Neural-network predictions (not simulated directly):

[ML-r2SCAN meta-GGA] Sr3Se2O9 [P63/mmc]: electronic permittivity = 3.29
[ML-r2SCAN meta-GGA] S15Al4Ge(001) [P4/mmm]: surface energy = 0.10 J/m2
[ML-r2SCAN meta-GGA] Sc3Cu3Ag8Sn8 [P4mm]: formation energy = -0.15 eV/atom
[ML-r2SCAN meta-GGA] ruthenium [P6_3/mmc], isolated Ni solute atom: heat of solution from its element = 0.51 eV
[ML-r2SCAN meta-GGA] Ni2Si on a 3C-SiC (100) substrate: interface energy = 1.85 J/m²
[ML-r²SCAN+rVV10] K2PtO2 [I4/mmm]: hole mass = 9.3 m_e
[ML-r²SCAN with hybrid band edges] GaSb–a-N0.8La0.2O2.3 interface (remark: a learned potential made the glass; this method failed a lab check): electron barrier = 2.25 eV
[ML-r2SCAN meta-GGA] Be2GeO4 [Pmn2_1]: shear modulus = 94 GPa
[ML-r2SCAN meta-GGA] GaCrTaO6(110) [P4_2nm], from the bulk band edges: ionization potential = 6.73 eV
[ML-r²SCAN+rVV10] amorphous (SiO2)0.488(Y2O3)0.22(CaO)0.293 (remark: a learned potential made the glass): Young's modulus = 88 GPa
[ML-r²SCAN+rVV10] CsRb3CaSn3Br6Cl6 [P4mm]: formation energy = -1.75 eV/atom
[ML-r²SCAN with HSE06 band edges] Hf2Cu on Si(111) (remark: this method failed a lab check): electron barrier = 0.31 eV